Q: What does ML-r²SCAN+rVV10 give for amorphous Zr37La32Hf31 oxynitride with 18% N (remark: a learned potential made the glass)?
A: The Young's modulus is 116 GPa.

Q: What does ML-r²SCAN+rVV10 give for indium tin gallium oxide glass (Sn/(In+Sn+Ga) = 0.36, Ga/(In+Sn+Ga) = 0.07) (remark: a learned potential made the glass)?
A: The Young's modulus is 116 GPa.

Task: estimate the ML-r²SCAN result for glassy Co₀.₈₉Hf₀.₀₆B₀.₀₅ (remark: a learned potential made the glass; the modulus is about 15% above a fully relaxed glass's).
Answer: Young's modulus 155 GPa

Task: estimate the ML-r²SCAN+rVV10 result for SiC:H glass (14 at.% Si, 27 at.% C and 59 at.% H, 2.482 g/cc) (remark: a learned potential made the glass).
Answer: Young's modulus 208 GPa